Approximate values from a learned model for real and hypothetical materials (not simulated directly)

ML-r2SCAN+rVV10 with HSE06 band edges run on Mo2Te3Se (space group R3m), Mo vacancy, in the growth that favours it most (remark: further charges may be stable) finished: formation energy with the Fermi level at midgap = 2.88 eV
ML-r2SCAN with HSE06 band edges run on CrSi2 (space group P6222), In on Si's site, in the growth that favours it most (remark: further charges may be stable) finished: formation energy with the Fermi level at midgap = 2.25 eV
ML-r2SCAN+rVV10 with HSE06 band edges run on Tl2YScTe4 (space group P2/m), Li on Y's site, in the growth that favours it most (remark: further charges may be stable) finished: formation energy with the Fermi level at midgap = -0.58 eV
ML-r2SCAN with HSE06 band edges run on Sr2Fe2O5 (space group Ima2), O vacancy, in the growth that favours it most (remark: further charges may be stable) finished: formation energy with the Fermi level at midgap = 0.37 eV
ML-r2SCAN with HSE06 band edges run on CsTh2As2P (space group P3m1), Al(As) defect, in the growth that favours it most (remark: further charges may be stable) finished: formation energy with the Fermi level at midgap = 1.79 eV
ML-r2SCAN+rVV10 with HSE06 band edges run on SnS2 (space group P-3m1), N(S) defect, in the growth that favours it most (remark: further charges may be stable) finished: formation energy with the Fermi level at midgap = 3.19 eV
ML-r2SCAN+rVV10 with HSE06 band edges run on P-Cu2MoS4, Fe(Cu) defect, in the growth that favours it most (remark: further charges may be stable) finished: formation energy with the Fermi level at midgap = 0.84 eV
an ML model of the study of a defect (r2SCAN, against HSE06's band edges) run on AgCu2NbTe4 (space group P-42m), H(i) defect (remark: further charges may be stable) finished: formation energy of the defect with the Fermi level at mid-gap, under growth conditions that favour it = 1.90 eV
ML-r2SCAN with HSE06 band edges run on Mg2SiO4 (space group Pnma), F(O) defect, in the growth that favours it most (remark: further charges may be stable) finished: formation energy with the Fermi level at midgap = 0.50 eV
ML-r2SCAN with HSE06 band edges run on Ca3Zn3Se2O12 (space group C2), Zn(Se) defect, in the growth that favours it most (remark: further charges may be stable) finished: formation energy with the Fermi level at midgap = 4.51 eV
ML-r2SCAN with HSE06 band edges run on ZrSi2O6 (space group C2/c), F(O) defect, in the growth that favours it most (remark: further charges may be stable) finished: formation energy with the Fermi level at midgap = -0.14 eV
an ML model of the study of a defect (r2SCAN+rVV10, against HSE06's band edges, with one trapped carrier's self-interaction removed) run on La3CuSiS7 (space group P63), Mn(Cu) defect (remark: further charges may be stable) finished: formation energy of the defect with the Fermi level at mid-gap, under growth conditions that favour it = 0.01 eV
ML-r2SCAN+rVV10 with HSE06 band edges run on HgS (space group P3221), F on S's site, in the growth that favours it most (remark: further charges may be stable) finished: formation energy with the Fermi level at midgap = 0.85 eV
ML-r2SCAN with HSE06 band edges run on ZnGeO3 (space group R3c), Cl(O) defect, in the growth that favours it most (remark: further charges may be stable) finished: formation energy with the Fermi level at midgap = 2.17 eV
ML-r2SCAN with HSE06 band edges run on Al8InGaN10 (space group R32), N vacancy, in the growth that favours it most (remark: further charges may be stable) finished: formation energy with the Fermi level at midgap = 2.41 eV
ML-r2SCAN+rVV10 with HSE06 band edges run on ordered Cd0.5Zn0.5Te (space group P-4m2), N(Te) defect, in the growth that favours it most (remark: further charges may be stable) finished: formation energy with the Fermi level at midgap = 2.20 eV
ML-r2SCAN+rVV10 with HSE06 band edges run on Bi2TeS2 (space group R-3m), Te on Bi's site, in the growth that favours it most (remark: further charges may be stable) finished: formation energy with the Fermi level at midgap = 0.35 eV
ML-r2SCAN with HSE06 band edges run on BaSr2O3 (space group P-3m1), Y(Sr) defect, in the growth that favours it most (remark: further charges may be stable) finished: formation energy with the Fermi level at midgap = -1.62 eV
an ML model of the study of a defect (r2SCAN, against HSE06's band edges) run on Ag6GeO4(SO4) (space group I41/amd), Fe(Ge) defect (remark: further charges may be stable) finished: formation energy of the defect with the Fermi level at mid-gap, under growth conditions that favour it = 1.07 eV
ML-r2SCAN with HSE06 band edges run on CdZn7Se8 (space group F-43m), interstitial H, in the growth that favours it most (remark: further charges may be stable) finished: formation energy with the Fermi level at midgap = 1.86 eV
ML-r2SCAN with HSE06 band edges run on Sr2AgBiS4 (space group Fmm2), P on S's site, in the growth that favours it most (remark: further charges may be stable) finished: formation energy with the Fermi level at midgap = 1.77 eV
ML-r2SCAN with HSE06 band edges run on La2SiO5 (space group C2/c), N(O) defect, in the growth that favours it most (remark: further charges may be stable) finished: formation energy with the Fermi level at midgap = 1.50 eV
an ML model of the study of a defect (r2SCAN, against HSE06's band edges) run on SiC (space group P63mc), Rh(Si) defect (remark: further charges may be stable) finished: formation energy of the defect with the Fermi level at mid-gap, under growth conditions that favour it = 4.79 eV
ML-r2SCAN+rVV10 with HSE06 band edges run on MgCdZn2Se4 (space group I-42m), F on Se's site, in the growth that favours it most (remark: further charges may be stable) finished: formation energy with the Fermi level at midgap = 1.52 eV